Surrogate-model predictions

crystal & symmetry & system & functional & result \\
\hline
zinc-blende ZnTe & - & interstitial Re atom in charge state +2 & surrogate HSE06 & energy barrier for diffusion (excluding formation) 1.16 eV \\
BAs & F-43m & +1 state of Ru in interstitial configuration, zinc-blende & estimated r2SCAN & migration barrier 1.88 eV \\